ML-r2SCAN+rVV10 gives orthorhombic Ti6Ge5 (010) grown on cubic Cs2PtCl6 (110) (remark: this method failed a lab check) a work of separation of 1.24 J/m².
ML-DFT-r2SCAN gives Ca2Ir4SnSb3 in P-4m2, No. 115 a predicted band gap of 0.00 eV.
ML-DFT-r2SCAN gives a dilute P dopant in Nb in Im-3m, No. 229 a heat of solution from its element of -1.41 eV.
ML-DFT-HSE06 predicts that Y6MgTcSi8O28 in P1 has a predicted band gap of 3.47 eV.